Zr5Ti3Au2C7 [P4mm, #99] was studied in ML-DFT-r2SCAN, where its estimated bandgap equals 0.00 eV.

NpU3Re4As8 [Cm] was studied in ML-DFT-r2SCAN, where its estimated bandgap equals 0.00 eV.

Na2Sr15Ho7Sb7O46 [P63mc, #186] was studied in ML-DFT-r2SCAN (remark: 4f levels left out), where its estimated bandgap equals 0.86 eV.

Ga2RuOS2 [I4/mmm, #139] was studied in ML-r²SCAN+rVV10, where its estimated bandgap equals 0.00 eV.